Estimates, from a fitted model

Columns: ML-estimated formation energy [eV/atom]; ML-estimated melting point [K]; ML-estimated bulk modulus K [GPa]
In2FeNi = -0.10, 1124, 102
F7FeZr = -3.32, 943, 15.4
Y0.95Eu0.05H1.88 = -0.76, 1509, 78
CdTe0.97S0.03 = -0.51, 1295, 42.0
Ba3Si5 = -0.50, 1454, 33.6
Li3WO3N = -1.96, 1221, 49.7
BiClSe [Pnma] = -0.66, 799, 30.0
O21SbTa5W2 = -2.62, 1693, 138
AgF4Sb [Cmcm] = -1.96, 567, 30.9
Bi8Pd7 = -0.32, 899, 87
Ba3Pb2 = -0.65, 1250, 23.8
PZn3 = -0.16, 783, 60
Co0.52Cu0.48Ga2O4 = -1.93, 1745, 186
Cd2Eu = -0.37, 1002, 38.0
O3YYb = -3.87, 2654, 153
AsO4Tl = -1.19, 1050, 74